Machine-learning estimates, not calculations

When Be hopping between interstitial positions in cuprite red copper oxide (q = +2) is calculated with surrogate r2SCAN, the migration barrier is 0.58 eV. When the Hf–vacancy pair moving on the Ta sublattice in rock-salt tantalum(IV) carbide is calculated with surrogate r2SCAN, the migration barrier is 4.93 eV. We ran ML-r2SCAN on Ti hopping between interstitial positions in ordered crystalline indium gallium zinc oxide (q = +3) and found that its migration barrier is 1.37 eV. We ran surrogate r2SCAN on P hopping between interstitial positions in bixbyite diindium trioxide (q = +3) and found that its migration barrier is 1.47 eV. We ran surrogate HSE06 on Ni hopping between interstitial positions in tetragonal zirconium(IV) oxide (q = +2) and found that its migration barrier is 2.3 eV. We ran ML-predicted HSE06 on Ge migration by the interstitial mechanism in CdTe (space group F-43m) (zinc-blende, charge +2) and found that its migration barrier is 0.77 eV. We ran ML-r2SCAN on Li migration by the vacancy mechanism in Al2O3 (space group R-3c) (corundum, on Al's site, paired with a vacancy of Al, charge -5) and found that its migration barrier is 2.12 eV. We ran estimated r2SCAN on Y hopping between interstitial positions in zircon-type hafnium(IV) silicate (q = +3) and found that its migration barrier is 1.12 eV. When the Bi–vacancy pair moving on the Si sublattice in 3C-carborundum (q = +3) is calculated with ML-r2SCAN, the migration barrier is 6.76 eV. We ran estimated r2SCAN on Ru hopping between interstitial positions in rhombohedral lithium metatantalate (q = 0) and found that its migration barrier is 1.34 eV. We ran ML-r2SCAN on W hopping between interstitial positions in anatase titanium(IV) oxide (q = +2) and found that its migration barrier is 1.82 eV. When Ba hopping between interstitial positions in diamond-cubic elemental silicon (q = +2) is calculated with ML-predicted r2SCAN, the migration barrier is 1.6 eV. We ran ML-estimated r2SCAN on S hopping between interstitial positions in zinc-blende ZnTe (q = +2) and found that its migration barrier is 0.67 eV. We ran ML-estimated HSE06 on B hopping between interstitial positions in zinc-blende gallium monophosphide (q = 0) and found that its migration barrier is 0.96 eV. We ran ML-r2SCAN on Hf hopping between interstitial positions in diamond-cubic germanium (q = +2) and found that its migration barrier is 1.46 eV. When the P–vacancy pair moving on the N sublattice in wurtzite gallium mononitride (q = +3) is calculated with surrogate r2SCAN, the migration barrier is 3.13 eV.